Surrogate-model predictions

Crystal  Method  Work of separation [J m-2]
Pmn21 WTe2(001) on Fm-3m HgPo(100)  ML-r²SCAN+rVV10  0.33